ML estimates for known or invented materials (not calculations):

ordered MgTa0.5Nb1.5O6 (space group No. 164), temperature: 300 by ML-DFT (r2SCAN) → isotropic average of the lattice thermal conductivity tensor at 300 K without isotopic disorder (phonon Boltzmann equation, r2SCAN meta-GGA) 3.8 W/m·K
SbP9 (space group P21/m) by ML-r2SCAN+rVV10 → isotropic average of the lattice thermal conductivity tensor at 300 K without isotopic disorder (phonon Boltzmann equation, r2SCAN meta-GGA) 4.6 W/m·K